Learned estimates of DFT results for known or invented materials:

Si(110)–Cu2Sb interface, with interfacial B; ML-r²SCAN; interfacial energy γ 0.8 J m⁻²